Predictions of a model fitted to DFT for real and hypothetical materials (not first-principles results):

ML-r2SCAN gives amorphous Fe₇₃Y₁₁B₁₆ (at.%) (remark: a learned potential made the glass) a mass density of 6.7 g/cm³.
ML-r²SCAN+rVV10 predicts that a-SiO2-Na2O-P2O5-Al2O3 (24.8 mol% Na2O, 9.9 mol% P2O5 and 7.1 mol% Al2O3, balance SiO2) (remark: a learned potential made the glass) has a mass density of 2.4 g/cm³.
ML-r2SCAN gives amorphous Fe₄₇Ni₁₆W₁₂B₂₅ (at.%) (remark: a learned potential made the glass) a mass density of 9.5 g/cm³.
ML-r²SCAN+rVV10 gives amorphous Sc₀.₈₁Si₀.₁₉O₀.₆₄N₀.₆₄ (remark: a learned potential made the glass) a mass density of 3.7 g/cm³.
ML-r2SCAN predicts that amorphous Fe₄₄Co₃₅Ta₂₁ (at.%) (remark: a learned potential made the glass) has a mass density of 10.8 g/cm³.
ML-r²SCAN+rVV10 gives amorphous Ge₃₂Se₆₈ (at.%) (remark: a learned potential made the glass) a mass density of 4.1 g/cm³.
ML-r²SCAN+rVV10 gives amorphous P94Zr6 oxynitride with 67% N (remark: a learned potential made the glass) a mass density of 3.2 g/cm³.
ML-r²SCAN+rVV10 gives amorphous Zr66La21Lu10Fe3 oxide (remark: a learned potential made the glass) a mass density of 6.0 g/cm³.
ML-r²SCAN+rVV10 predicts that amorphous (HfO₂)₀.₄₄₆(ZrO₂)₀.₃₄₉(La₂O₃)₀.₁₃₃(B₂O₃)₀.₀₇₂ (remark: a learned potential made the glass) has a mass density of 6.9 g/cm³.
ML-r²SCAN+rVV10 gives amorphous (SiO₂)₀.₇₀₁(B₂O₃)₀.₂₄(Al₂O₃)₀.₀₄₅(Na₂O)₀.₀₁₃ (remark: a learned potential made the glass) a mass density of 2.1 g/cm³.
ML-r²SCAN+rVV10 gives a-Ge0.94B0.06OxNy (N/(N+O) = 0.16) (remark: a learned potential made the glass) a mass density of 3.9 g/cm³.
ML-r²SCAN+rVV10 predicts that amorphous Sb16Ge8Se76 (remark: a learned potential made the glass) has a mass density of 4.6 g/cm³.
ML-r²SCAN+rVV10 gives amorphous La62Si38 oxynitride with 26% N (remark: a learned potential made the glass) a mass density of 5.3 g/cm³.
ML-r²SCAN+rVV10 predicts that amorphous Ti83Zr9Ni8 oxide (remark: a learned potential made the glass) has a mass density of 4.2 g/cm³.
ML-r²SCAN+rVV10 gives amorphous TiO₂–Bi₂O₃–Nb₂O₅ (90.1 mol% TiO₂, 5.5 mol% Bi₂O₃, 4.4 mol% Nb₂O₅) (remark: a learned potential made the glass) a mass density of 4.6 g/cm³.
ML-r²SCAN+rVV10 predicts that amorphous Ir76Zn14P10 oxide (remark: a learned potential made the glass) has a mass density of 7.7 g/cm³.